{"compound": "Lu3ScAl2O2", "space_group": "C2/m, no. 12", "method": "ML-r²SCAN", "shear modulus of elasticity [GPa]": 62}
{"compound": "Sr3P2O8(0001) (R-3m)/MgF2(100) (P42/mnm) interface", "method": "ML-r2SCAN+rVV10", "remark": "this method failed a lab check", "W_sep [J m-2]": 0.26}
{"compound": "PbTiO3–CaTiO3 heterointerface (substrate: SrTi0.25Ge0.75O3(001))", "method": "an ML model of a dielectric-dependent hybrid with spin–orbit coupling", "remark": "this method failed a lab check", "conduction band lineup (CaTiO3 measured from PbTiO3) [eV]": 0.35}
{"compound": "monolayer SnSe in contact with Cu(110)", "method": "ML-r2SCAN+rVV10 with HSE06 band edges", "remark": "this method failed a lab check", "n-type barrier height [eV]": 0.56}
{"compound": "Cu2Ag2Sn3GeTe8", "space_group": "P4/mmm", "method": "ML-r2SCAN+rVV10", "Drude plasma energy ħΩ_p [eV]": 3.10}
{"compound": "Zn0.75Cd0.25S0.8125Te0.1875–Si1−xGex (x = 0.125) heterointerface (substrate: InP(001))", "method": "ML-HSE06 with spin–orbit coupling", "remark": "this method failed a lab check", "conduction band lineup (Si0.875Ge0.125 measured from Zn0.75Cd0.25S0.8125Te0.1875) [eV]": -0.50}
{"compound": "CdTe/GaSb on CdTe(110)", "method": "ML-HSE06 with spin–orbit coupling", "remark": "this method failed a lab check", "valence band lineup (CdTe measured from GaSb) [eV]": -0.86}
{"compound": "NaTmTe2", "space_group": "R-3m, no. 166", "method": "ML-r2SCAN+rVV10", "incompressibility [GPa]": 35.4}
{"compound": "Sr11Au4In9", "space_group": "P-1, no. 2", "method": "ML-r²SCAN", "incompressibility [GPa]": 34.4}
{"compound": "anhydrous magnesium sulfate (MgSO4)", "space_group": "P212121, no. 19", "method": "ML-HSE06 with spin-orbit coupling where it matters, over all directions", "me* [m_0]": 0.52}
{"compound": "BiAlxLu1−xO3 (x = 0.5)–AgNbxSb1−xO3 (x = 0.75) heterointerface (substrate: SrTiO3(001))", "method": "an ML model of a dielectric-dependent hybrid with spin–orbit coupling", "remark": "this method failed a lab check", "valence band lineup (BiAl0.5Lu0.5O3 measured from AgNb0.75Sb0.25O3) [eV]": 0.08}
{"compound": "BaNi(PO4)2", "space_group": "C2/m, no. 12", "method": "ML-r2SCAN+U", "shear modulus of elasticity [GPa]": 50}